## Zn0.85In0.11Sn0.04O1.095 glass
ML-r2SCAN+rVV10 results
remark: a learned potential made the glass
material density: 5.8 g/cc

## In2O3-Ga2O3-SiO2 glass (molar ratio 57.8:14.7:27.6)
ML-r2SCAN+rVV10 results
remark: a learned potential made the glass
material density: 5.9 g/cc